Learned estimates of DFT results for known or invented materials (not simulated directly).

[ML-r2SCAN with HSE06 band edges] IrGa on diamond(111) (remark: this method failed a lab check): electron barrier = 4.4 eV
[ML-r2SCAN with HSE06 band edges] Sc3Si5 on 6H-SiC(0001) (remark: this method failed a lab check): electron barrier = 0.9 eV
[ML-r2SCAN with HSE06 band edges] diamond(110) covered by Zr3Ir (remark: this method failed a lab check): electron barrier = 4.3 eV
[ML-r2SCAN with HSE06 band edges] ZnO(10-10) covered by V3Sb (remark: this method failed a lab check): electron barrier = -0.2 eV